{"compound": "amorphous Y0.9La0.1O1.5 on SiGe3", "method": "ML-r2SCAN with hybrid band edges", "remark": "a learned potential made the glass; this method failed a lab check", "electron barrier [eV]": 2.2}
{"compound": "amorphous Hf0.7Ta0.3O2.15 on SiGe", "method": "ML-r2SCAN with hybrid band edges", "remark": "a learned potential made the glass; this method failed a lab check", "electron barrier [eV]": 1.6}
{"compound": "amorphous P0.7Ta0.3O2.5 on 4H-SiC", "method": "ML-r2SCAN with hybrid band edges", "remark": "a learned potential made the glass; this method failed a lab check", "electron barrier [eV]": 2.5}
{"compound": "a-Si0.8Al0.2O1.9/InP insulator-semiconductor interface", "method": "ML-r2SCAN with hybrid band edges", "remark": "a learned potential made the glass; this method failed a lab check", "electron barrier [eV]": 4.4}
{"compound": "a-Y0.8B0.2O1.5/single-layer MoS2 insulator-semiconductor interface", "method": "ML-r2SCAN with hybrid band edges", "remark": "a learned potential made the glass; this method failed a lab check", "electron barrier [eV]": 3.6}
{"compound": "a-Mg0.9Eu0.1O1.05/Ge insulator-semiconductor interface", "method": "ML-r2SCAN with hybrid band edges", "remark": "a learned potential made the glass; this method failed a lab check", "electron barrier [eV]": 2.4}
{"compound": "amorphous Al0.9La0.1O1.5 on SiGe", "method": "ML-r2SCAN with hybrid band edges, after melting in r2SCAN", "remark": "this method failed a lab check", "electron barrier [eV]": 2.3}
{"compound": "a-Ac0.9Al0.1O1.5/single-layer MoS2 insulator-semiconductor interface", "method": "ML-r2SCAN with hybrid band edges", "remark": "a learned potential made the glass; this method failed a lab check", "electron barrier [eV]": 3.4}
{"compound": "a-Hf0.8Ba0.2O1.8/InP insulator-semiconductor interface", "method": "ML-r2SCAN with hybrid band edges", "remark": "a learned potential made the glass; this method failed a lab check", "electron barrier [eV]": 2.7}
{"compound": "a-Si0.6Zn0.4O1.6/single-layer MoS2 insulator-semiconductor interface", "method": "ML-r2SCAN with hybrid band edges", "remark": "a learned potential made the glass; this method failed a lab check", "electron barrier [eV]": 1.9}
{"compound": "a-Ta0.7La0.3O1.89N0.21/4H-SiC insulator-semiconductor interface", "method": "ML-r2SCAN with hybrid band edges", "remark": "a learned potential made the glass; this method failed a lab check", "electron barrier [eV]": 0.1}
{"compound": "a-Be0.8Ti0.2O1.2/GaN insulator-semiconductor interface", "method": "ML-r2SCAN with hybrid band edges", "remark": "a learned potential made the glass; this method failed a lab check", "electron barrier [eV]": 1.6}
{"compound": "amorphous Hf0.6Ge0.4O2 on monolayer WSe2", "method": "ML-r2SCAN with hybrid band edges", "remark": "a learned potential made the glass; this method failed a lab check", "electron barrier [eV]": 0.9}
{"compound": "amorphous Si0.7Sn0.3O2 on 4H-SiC", "method": "ML-r2SCAN with hybrid band edges", "remark": "a learned potential made the glass; this method failed a lab check", "electron barrier [eV]": 0.4}
{"compound": "a-P0.8Ga0.2O2.3/4H-SiC insulator-semiconductor interface", "method": "ML-r2SCAN with hybrid band edges", "remark": "a learned potential made the glass; this method failed a lab check", "electron barrier [eV]": 3.9}
{"compound": "a-Si0.7Mg0.3O1.7/Ge insulator-semiconductor interface", "method": "ML-r2SCAN with hybrid band edges", "remark": "a learned potential made the glass; this method failed a lab check", "electron barrier [eV]": 4.0}
{"compound": "amorphous PIn on 4H-SiC", "method": "ML-r2SCAN with hybrid band edges", "remark": "a learned potential made the glass; this method failed a lab check", "electron barrier [eV]": -0.5}
{"compound": "a-Zr0.6Pr0.4O1.8/AlGaAs2 insulator-semiconductor interface", "method": "ML-r2SCAN with hybrid band edges", "remark": "a learned potential made the glass; this method failed a lab check; 4f levels left out", "electron barrier [eV]": 1.1}
{"compound": "a-Sc2Mg2O5/InAs insulator-semiconductor interface", "method": "ML-r2SCAN with hybrid band edges", "remark": "a learned potential made the glass; this method failed a lab check", "electron barrier [eV]": 3.3}
{"compound": "amorphous Sc0.7Zr0.3O1.2N0.3 on monolayer WS2", "method": "ML-r2SCAN with hybrid band edges", "remark": "a learned potential made the glass; this method failed a lab check", "electron barrier [eV]": 1.9}
{"compound": "amorphous Be0.5Lu0.5O0.76P0.33 on GaN", "method": "ML-r2SCAN with hybrid band edges", "remark": "a learned potential made the glass; this method failed a lab check", "electron barrier [eV]": 1.4}
{"compound": "amorphous Ba0.6Ta0.4O1.6 on GaN", "method": "ML-r2SCAN with hybrid band edges", "remark": "a learned potential made the glass; this method failed a lab check", "electron barrier [eV]": 1.8}
{"compound": "a-Ca0.9Hf0.1O1.1/GaN insulator-semiconductor interface", "method": "ML-r2SCAN with hybrid band edges", "remark": "a learned potential made the glass; this method failed a lab check", "electron barrier [eV]": 1.2}
{"compound": "amorphous Ta0.8Mg0.2O2.2 on InAs", "method": "ML-r2SCAN with hybrid band edges", "remark": "a learned potential made the glass; this method failed a lab check", "electron barrier [eV]": 2.8}
{"compound": "a-Ga0.7Zr0.3O1.65/GaN insulator-semiconductor interface", "method": "ML-r2SCAN with hybrid band edges", "remark": "a learned potential made the glass; this method failed a lab check", "electron barrier [eV]": 0.9}
{"compound": "amorphous Ca2Sm2O5 on 4H-SiC", "method": "ML-r2SCAN with hybrid band edges", "remark": "a learned potential made the glass; this method failed a lab check; 4f levels left out", "electron barrier [eV]": -0.5}
{"compound": "a-Lu2Zr2O7/4H-SiC insulator-semiconductor interface", "method": "ML-r2SCAN with hybrid band edges", "remark": "a learned potential made the glass; this method failed a lab check", "electron barrier [eV]": 0.4}
{"compound": "a-TbO0.6N0.6/4H-SiC insulator-semiconductor interface", "method": "ML-r2SCAN with hybrid band edges", "remark": "a learned potential made the glass; this method failed a lab check; 4f levels left out", "electron barrier [eV]": -0.7}
{"compound": "a-La0.8B0.2O0.33N0.78/GaN insulator-semiconductor interface", "method": "ML-r2SCAN with hybrid band edges", "remark": "a learned potential made the glass; this method failed a lab check", "electron barrier [eV]": 0.4}
{"compound": "a-SiTe0.8N0.8/single-layer MoS2 insulator-semiconductor interface", "method": "ML-r2SCAN with hybrid band edges", "remark": "a learned potential made the glass; this method failed a lab check", "electron barrier [eV]": 1.4}
{"compound": "a-Al0.5Sr0.5O1.07N0.12/GaN insulator-semiconductor interface", "method": "ML-r2SCAN with hybrid band edges", "remark": "a learned potential made the glass; this method failed a lab check", "electron barrier [eV]": 1.7}
{"compound": "a-Mg0.6Hf0.4O1.4/Ge insulator-semiconductor interface", "method": "ML-r2SCAN with hybrid band edges, after melting in r2SCAN", "remark": "this method failed a lab check", "electron barrier [eV]": 2.7}